# Neural-network predictions for real and hypothetical materials (not calculations)

According to ML-r2SCAN+rVV10, Mg7Cd14Hg3Te16S8 [P21/m] (remark: without LO-TO splitting) has a highest optical phonon frequency at Γ of 357 cm^-1.
At the ML-r2SCAN+U level, Na₂LiHoF₆ [No. 14] (remark: without LO-TO splitting) shows a highest optical phonon frequency at Γ of 522 cm^-1.